Machine-learning estimates, not calculations

monoclinic hafnium(IV) oxide in P21/c, Sr_Hf–P_O pair
functional: ML-HSE06
remark: shallow levels aren't counted
charge-state transition level (1+/1-) under the CBM: 2.8 eV

rock-salt magnesium monoxide, V_Mg–Ca_Mg pair
functional: ML-HSE06
E_b (energy released on pairing) for Ca_Mg^{1+} + V_Mg^{1+} ⇌ (Ca_Mg-V_Mg)^{2+}: 0.63 eV

alpha-germanium, F_Ge–Al_Ge pair
functional: ML-predicted HSE06
E_b (energy released on pairing) for Fermi level at the conduction band minimum: 1.08 eV

wurtzite aluminium nitride, Sc_Al–Be_Al pair
functional: surrogate HSE06
E_b (energy released on pairing) for Be_Al^{1-} + Sc_Al^{0} ⇌ (Be_Al-Sc_Al)^{1-}: 0.1 eV

4H-SiC in P63mc, Al on Si's site next to interstitial Fe
functional: surrogate HSE06
remark: shallow levels aren't counted
charge-state transition level (1+/0) referenced to the VBM: 0.96 eV

bixbyite In2O3 in Ia-3, interstitial Li next to interstitial Ni
functional: surrogate HSE06
remark: shallow levels aren't counted
charge-state transition level (3+/2+) referenced to the VBM: 1.76 eV

monoclinic gallium sesquioxide, Cl_i–Sn_Ga pair
functional: estimated HSE06
E_b (energy released on pairing) for neutral pair from neutral constituents: 1.14 eV

rhombohedral perovskite lanthanum aluminium oxide, Zr_Al–Cd_La pair
functional: surrogate HSE06
E_b (energy released on pairing) for Cd_La^{0} + Zr_Al^{1+} ⇌ (Cd_La-Zr_Al)^{1+}: 0.28 eV

α-tin(II) oxide in P4/nmm, Si_O–Be_Sn pair
functional: estimated HSE06
E_b (energy released on pairing) for Be_Sn^{1-} + Si_O^{4+} ⇌ (Be_Sn-Si_O)^{3+}: 2.99 eV

HfZrO4 in Pc, Sb on Hf's site next to Ta on Zr's site, an ordered alloy
functional: surrogate HSE06
remark: shallow levels aren't counted
charge-state transition level (1-/2-) referenced to the VBM: 5.2 eV

wurtzite gallium mononitride, Ni hopping between interstitial positions, q=+1
functional: ML-r²SCAN
migration barrier: 0.83 eV

wurtzite beryllium monoxide in P63mc, Cd_Be–Ca_Be pair
functional: ML-HSE06
E_b (energy released on pairing) for neutral pair from neutral constituents: 0.03 eV

α-quartz silicon(IV) oxide, O_i–Sc_Si pair
functional: estimated HSE06
remark: shallow levels aren't counted
charge-state transition level (1-/2-) referenced to the VBM: 5.08 eV

cubic yttrium sesquioxide, Sn_Y–Ba_Y pair
functional: ML-predicted HSE06
remark: shallow levels aren't counted
charge-state transition level (2+/1+) referenced to the VBM: 0.37 eV

α-Al2O3 in R-3c, Cu on Al's site next to Sn on Al's site
functional: surrogate HSE06
E_b (energy released on pairing) for Cu_Al^{0} + Sn_Al^{1+} ⇌ (Cu_Al-Sn_Al)^{1+}: 0.3 eV

GeO2 in P42/mnm, Co migration by the interstitial mechanism, rutile, charge 0
functional: ML-estimated HSE06
migration barrier: 0.27 eV